Properties predicted by machine learning for real and hypothetical materials (not first-principles results).

compound & space group & case & method & result \\
\hline
NiGaV$_{2}$Ta$_{4}$C$_{2}$(100) surface & Fm$\bar{3}$m & - & ML-RPBE & adsorption energy of N by RPBE -2.3 eV \\
CaIr$_{2}$Zr(100) surface & Fm$\bar{3}$m & - & ML-RPBE & adsorption energy of OOH by RPBE 2.1 eV \\
Ga$_{3}$Co$_{2}$(01$\bar{1}$1) surface & P$\bar{3}$m1 & - & ML-RPBE & adsorption energy of CO by RPBE -1.7 eV \\
PbSb$_{2}$S$_{4}$(100) surface & I$\bar{4}$2d & - & an ML model of the study of adsorption in HSE06 (starting from r2SCAN+rVV10's structures) & adsorption energy of S by HSE06 0.7 eV \\
Sb$_{5}$Bi$_{4}$Se(010) surface & Immm & - & ML-RPBE & adsorption energy of H by RPBE 0.3 eV \\
Pt6Au3Al & R-3m & (0001) surface & ML-BEEF-vdW, on RPBE's structures & adsorption energy of OH by BEEF-vdW 1.1 eV \\
hafnium monosilicide(111) surface & Pnma & - & an ML model of the study of adsorption in HSE06 (starting from r2SCAN's structures) & adsorption energy of Cl by HSE06 -1.8 eV \\
BeNa$_{2}$SiSe$_{4}$(211) surface & I$\bar{4}$ & - & an ML model of the study of adsorption in HSE06+D4 (starting from r2SCAN's structures) & adsorption energy of H by HSE06+D4 0.7 eV \\
Cd$_{5}$Gd(010) surface & Cmmm & - & an ML model of the study of adsorption in HSE06+D4 (starting from r2SCAN's structures) & adsorption energy of H by HSE06+D4 0.1 eV \\
Co2NbN2 & C2/m & (132) surface & ML-RPBE & adsorption energy of O by RPBE -0.3 eV \\
Mg4Hf3VN8 & R-3m & (10-14) surface & ML-r²SCAN & adsorption energy of H by r2SCAN -0.6 eV \\
Hf6Ta3Fe5Pd6 & P42/mnm & (212) surface & ML-RPBE & adsorption energy of C by RPBE 1.0 eV \\